Surrogate-model predictions

compound, symmetry, system, theory, remark, result
Si, -, complex of substitutional scandium and substitutional palladium (Sc_Si–Pd_Si), ML-HSE06, -, binding energy Eb for Pd_Si^+1 + Sc_Si^-1 ⇌ (Pd_Si-Sc_Si)^0 (positive means attraction) 1.2 eV
wurtzite BeO, P63mc, "interstitial zirconium (Zr_i) diffusion, doubly positive", ML-estimated HSE06, -, migration barrier 2.1 eV
MgO, -, "interstitial platinum (Pt_i) diffusion, net charge 0", ML-predicted r2SCAN, -, migration barrier 0.81 eV
2H-MoS2, P63/mmc, Hf on Mo's site next to P on Mo's site, ML-predicted HSE06, -, binding energy Eb for Hf_Mo^-1 + P_Mo^-1 ⇌ (Hf_Mo-P_Mo)^-2 (positive means attraction) 0.12 eV
GaSb, -, "diffusion of the W_Ga-V_Ga complex, singly positive", estimated HSE06, -, migration barrier 2 eV
rutile O2Sn, P42/mnm, "diffusion of the As_O-V_O complex, singly negative", estimated HSE06, -, migration barrier 3.29 eV
Ge, -, complex of the iron interstitial and substitutional bismuth (Fe_i–Bi_Ge), ML-predicted HSE06, -, binding energy Eb for neutral defects (positive means attraction) 0.05 eV
hexagonal La2O3, P-3m1, complex of a hafnium-on-lanthanum substitution and a carbon-on-lanthanum substitution (Hf_La–C_La), surrogate HSE06, shallow levels aren't counted, E_CBM - E(+3/+4) 4.9 eV
monoclinic HfO2, -, complex of a tin-on-hafnium substitution and a lutetium-on-hafnium substitution (Sn_Hf–Lu_Hf), ML-estimated HSE06, -, binding energy Eb for Lu_Hf^+1 + Sn_Hf^0 ⇌ (Lu_Hf-Sn_Hf)^+1 (positive means attraction) 0.16 eV
sinoite (N2OSi2), -, complex of a hafnium-on-silicon substitution and an aluminum-on-silicon substitution (Hf_Si–Al_Si), ML-HSE06, -, binding energy Eb for Al_Si^-1 + Hf_Si^-2 ⇌ (Al_Si-Hf_Si)^-3 (positive means attraction) -0.98 eV
GaInO4Zn, P2/m, "complex of an indium-on-gallium antisite and a beryllium-on-zinc substitution (In_Ga–Be_Zn), an ordered alloy", ML-estimated HSE06, -, binding energy Eb for EF at midgap (positive means attraction) 0.12 eV
4H-CSi, -, complex of the hydrogen interstitial and a titanium-on-carbon substitution (H_i–Ti_C), surrogate HSE06, -, binding energy Eb for Ti_C^+2 + H_i^+1 ⇌ (Ti_C-H_i)^+3 (positive means attraction) 0.29 eV